Estimated by a model fitted to DFT

ML-predicted HSE06 run on wurtzite AlN, Co_int with charge +3 finished: energy barrier for diffusion (excluding formation) = 2.83 eV
estimated HSE06 run on α-quartz SiO2, first-neighbour pair formed by Ba substituting for Si and Sn on the Si sublattice (remark: shallow levels aren't counted) finished: ε(0/-1) − E_V = 2.86 eV
ML-predicted HSE06 run on cuprite Cu2O, Ga_Cu-Ni_i pair finished: binding energy with the Fermi level at the conduction band's bottom = 0.21 eV
surrogate HSE06 run on alpha-Al2O3, Lu-on-Al substitution directly beside a single Mg atom replacing Al finished: Fermi-level-dependent binding energy at mid-gap = 0.03 eV
surrogate HSE06 run on wurtzite GaN, Ge at a Ga site beside a Ca atom occupying a Ga site finished: binding energy in the neutral charge state = 3.27 eV
ML-predicted HSE06 run on zinc-blende GaP, complex of a Be atom at an interstitial site and a F_i interstitial finished: binding energy (positive if they attract) (between neutral defects) = 1.66 eV
estimated HSE06 run on beta-SiC, vacancy left by a missing C atom adjacent to a single Li interstitial finished: binding energy (positive if they attract) (Fermi level at mid-gap) = -0.2 eV
ML-HSE06 run on monoclinic ZrO2 [P21/c], Be_Zr-V_Zr complex (remark: shallow levels aren't counted) finished: transition level below conduction band (-2/-4) = 2.99 eV
ML-predicted HSE06 run on monoclinic Ga2O3, nearest-neighbor pair of an oxygen atom at an interstitial site and potassium replacing a gallium atom finished: complex binding energy, K_Ga(-1) + O_i(+1) → K_Ga–O_i(0) = 1.62 eV
ML-HSE06 run on silicon, nearest-neighbor pair of strontium replacing a silicon atom and palladium replacing a silicon atom (remark: shallow levels aren't counted) finished: CBM-referenced depth of ε(+1/0) = 0.87 eV
ML-estimated HSE06 run on sphalerite-type CdTe, P on the Te sublattice immediately neighbouring one C atom in an interstitial position finished: energy gain upon P_Te(-1) + C_i(0) → P_Te–C_i(-1) = 0.67 eV
ML-predicted HSE06 run on diamond-cubic Ge [Fd-3m], Mn at a site normally held by Ge paired with O occupying one Ge site at nearest-neighbour distance (remark: shallow levels aren't counted) finished: position of the 0/-1 level above the VBM = 0.5 eV